A fitted model's guesses for known or invented materials (not simulated directly)

Q: What does ML-r2SCAN+U shifted to the HSE06 gap give for SrMo2V4O14 (R-3m)?
A: The estimated excess of the optical onset over the energy gap is 0.086 eV.

Q: What does ML-r2SCAN shifted to the HSE06 gap give for CuAg2Cl4 (Pm)?
A: The estimated excess of the optical onset over the energy gap is 0.092 eV.

Q: What does ML-r2SCAN shifted to the HSE06 gap give for Cs3Bi(AsO4)2 (P-3m1)?
A: The estimated excess of the optical onset over the energy gap is 0.757 eV.

Q: What does ML-r2SCAN+rVV10 shifted to the HSE06 gap give for C12H8AuN5S2 (P-1)?
A: The estimated excess of the optical onset over the energy gap is 0.090 eV.

Task: estimate the ML-r2SCAN+rVV10 shifted to the HSE06 gap result for UO2(OH)2 (Cmce).
Answer: estimated excess of the optical onset over the energy gap 0.315 eV

Task: estimate the ML-r2SCAN+rVV10 shifted to the HSE06 gap result for NbTlCl6 (C2/c).
Answer: estimated excess of the optical onset over the energy gap 0.148 eV

Task: estimate the ML-r2SCAN shifted to the HSE06 gap result for Ti3Hf2Ca3SiO15 (C2/c).
Answer: estimated excess of the optical onset over the energy gap 0.188 eV

Q: What does ML-r2SCAN shifted to the HSE06 gap give for SnMg2F6 (P-31m)?
A: The estimated excess of the optical onset over the energy gap is 0.175 eV.